{"compound": "GaN(10-10) with a V2AlC overlayer", "method": "ML-r²SCAN with HSE06 band edges", "remark": "this method failed a lab check", "electron barrier height [eV]": 0.7}
{"compound": "BP(001) with a MnSi overlayer", "method": "ML-r²SCAN with HSE06 band edges", "remark": "this method failed a lab check", "electron barrier height [eV]": 1.2}